# Properties predicted by machine learning for real and hypothetical materials (not simulated directly)

We ran ML-r²SCAN+U and HSE06 on trigonal TaCr2YO6 (P31m, No. 157) and found that its electronic contribution to the dielectric constant is 4.9. When Ta3Rh (P4/mmm) is calculated with ML-r2SCAN, the plasma frequency ωp is 5.1 eV. When the amorphous B0.7Si0.3O1.65/3C-SiC heterojunction is calculated with ML-r²SCAN with hybrid band edges (remark: a learned potential made the glass; this method failed a lab check), the ΔEc (insulator relative to the semiconductor) is 4.2 eV. When amorphous Zn49Si27W19Mg5 oxide is calculated with ML-r²SCAN with HSE06's shift (remark: a learned potential made the glass; this method failed a lab check), the estimated band gap energy by the Tauc method is 4.3 eV. When a (1 1 1) slab of monoclinic ErY2RbO6 (C2/m, No. 12) is calculated with ML-r2SCAN (remark: 4f levels left out), the ionization potential (IP) is 4.3 eV. We ran ML-r2SCAN on orthorhombic Ta2NbN5 (Cmcm, No. 63) and found that its heat of formation is -1.2 eV per atom. When Ta2Ni on ZnO(10-10) is calculated with ML-r2SCAN, the specific interface energy γi is -0.3 J/m^2. We ran ML-HSE06 on a vacant Sb site in tetragonal AuNa2SbS4 (I-42m, No. 121) (remark: further charges may be stable) and found that its (+/0) thermodynamic transition level above the valence band edge is 1.1 eV. When Si23.9Na9.8Al5.5O60.9 glass is calculated with ML-r²SCAN+rVV10 (remark: a learned potential made the glass), the volumetric mass density is 2.3 g/cm3. When NaAs4O6Cl (P4) is calculated with ML-r²SCAN+rVV10, the average electron effective mass is 1.2 m0. When rhombohedral NaZr2AsTe2 (R-3m, No. 166) is calculated with ML-r²SCAN+rVV10, the bulk modulus K is 59 GPa. When trigonal Ba2In2GeTe5Pt2 (P-3m1, No. 164) is calculated with ML-r²SCAN+rVV10, the modulus of rigidity (G) is 21 GPa. We ran ML-r²SCAN with HSE06 band edges on a Rh2Si/GaN(000-1) stack (remark: this method failed a lab check) and found that its barrier height ΦBn is 1.1 eV. When a Na atom occupying a Zn lattice site in orthorhombic Zn2SnO4 (Cmmm, No. 65) is calculated with ML-HSE06 (remark: further charges may be stable), the (0/−) thermodynamic transition level above the valence band edge is 0.7 eV. We ran ML-r²SCAN+rVV10 on CsNa2As3Pt3Br8Cl4 (C2) and found that its heat of formation is -1.0 eV per atom. We ran ML-r²SCAN with HSE06 band edges on a ScPt3/O-terminated diamond(110) stack (remark: this method failed a lab check) and found that its barrier height ΦBn is 3.7 eV.